A (110)-oriented surface of RuSiTa2 (F-43m) was studied in ML-r²SCAN, where its electron work function equals 4.3 eV.